README: all listed values are machine-learned estimates of what the stated method would give and should not be cited as calculations or measurements. Some random noise has been added.

The value we adopt for the ML-predicted r²SCAN+rVV10 relaxed separation energy per unit area of the interface between Ni(111) and scheelite-type SrMoO4(001) containing H at a coverage of 1/2 ML (remark: this method failed a lab check: a work of adhesion's change between two substrates) is 0.6 J m-2.
When an overlayer of Mo(110) on rock salt-type CaO(110) with an amount of F equivalent to 0.44 ML at the buried interface (remark: not checked against measurements) is treated with ML-predicted r2SCAN, the work of separation (relaxed separated slabs minus the joined interface, per unit area, with the impurity on its preferred side) is 1.48 J m-2.
Result for Ir(001) deposited over 8.0 atoms/nm² of C on pseudobrookite-type Ta3N5(011) (remark: not checked against measurements), ML-predicted r2SCAN level, work of separation (relaxed separated slabs minus the joined interface, per unit area, with the impurity on its preferred side): about 1.5 J m-2.
If you need the interfacial work of separation for the Ag(001)/rock salt-type TiC(001) stack with an amount of B equivalent to 3/4 ML between the layers (remark: not checked against measurements), ML-predicted r2SCAN gives about 2.0 J m-2.
The impurity-modified work of separation that ML-predicted r²SCAN+rVV10 assigns to the Re(0001)/molybdenum disilicide-type MoSi2(001) junction incorporating 9.1 atoms/nm² of Mg (remark: this method has passed no lab check, and failed one on pairs that react) is 2.6 J m-2.
Q: What is the ML-predicted r2SCAN relaxed separation energy per unit area for Cr(110) in contact with N-ended TaN(11-21) (ε-TaN type) across an interface containing P impurities at 1.3e15 cm⁻² (remark: not checked against measurements)? A: about 1.0 J m-2.
If ML-predicted r2SCAN is used for the TiN(001)-on-rhombohedral trifluoride-type AlF3(01-12) interface carrying Ti at 0.10 monolayer coverage (remark: not checked against measurements), the resulting work of separation is 0.9 J m-2.
According to ML-predicted r²SCAN+rVV10, the separation energy per unit area (after relaxation, impurity kept on the side that minimizes the energy) for an overlayer of Cu(111) on Sr-ended orthorhombic perovskite-type SrZrO3(101) with P at a coverage of 2/3 ML at the buried interface (remark: this method failed a lab check: a work of adhesion's change between two substrates) equals about 0.5 J m-2.
The ML-predicted r2SCAN result for the relaxed separation work of the CuZn(110)/C40-type TaSi2(11-21) interface after the addition of N at a dose of 5.2e14 cm^-2 (remark: not checked against measurements) is 1.1 J m-2.
The relaxed interfacial work of separation that ML-predicted r²SCAN+rVV10 assigns to TiN(001)/SiO2(0001) (quartz type) with Cl at 11.7 atoms per nm² between film and substrate (remark: this method failed a lab check: a work of adhesion's change between two substrates) is 0.55 J m-2.
According to ML-predicted r²SCAN+rVV10, the film-substrate work of separation (including relaxation, with the impurity remaining on the surface where it is more stable) for an overlayer of Au(001) on CuAl2-type W2B(101) with H at an areal density of 10.5 nm^-2 at the buried interface (remark: this method has passed no lab check, and failed one on pairs that react) equals 1.9 J m-2.
Our ML-predicted r²SCAN+rVV10 estimate of the relaxed work of separation (cost per unit area of detaching the film, with the impurity on the more favourable face) for Al2O3(11-20) (corundum type) coated with Pd(001), with S impurities at 9.8e14 cm⁻² at the boundary (remark: this method failed a lab check: a work of adhesion's change between two substrates) is 0.5 J m-2.
The relaxed work of separation for B-ended aluminium diboride-type ScB2(11-21) covered first with an amount of O equivalent to 0.55 ML and then with Ru(0001) (remark: this method has passed no lab check, and failed one on pairs that react), according to ML-predicted r²SCAN+rVV10, is 1.5 J m-2.
